CuGa₆Ru₅ (Immm, No. 71), (010) surface plane | ML-r2SCAN | electron work function 4.73 eV
Th2AlHf3N3 (C2/m), (20-1) surface | ML-r2SCAN | electron work function 3.41 eV
CdCuMgO₄Zn (P4/mmm, No. 123), (102) surface plane | ML-r2SCAN | electron work function 4.64 eV
Au₂CaLaSb₂ (P6₃/mmc, No. 194), (101̄0) surface plane | ML-r2SCAN+rVV10 | electron work function 3.96 eV
AsBi₂PSc₄ (P2/m, No. 10), (111) surface plane | ML-r2SCAN | electron work function 4.25 eV
Y4Mg4InCu4Ag3 (Cm), (010) surface | ML-r2SCAN | electron work function 3.66 eV
InO₂Pt (R3̄m, No. 166), (113̄) surface plane | ML-r2SCAN | electron work function 4.85 eV
VTi3 (P63/mmc), (11-21) surface | ML-r2SCAN | electron work function 3.84 eV